Learned estimates of DFT results for materials that may not exist (not simulated directly).

ML-r2SCAN gives a-Mo34Si17B31N18 (remark: a learned potential made the glass) a density of 6.4 g cm⁻³. ML-r2SCAN gives B2 Ce1 Nb2 (Pm, monoclinic) an enthalpy of formation of -0.5 eV per atom.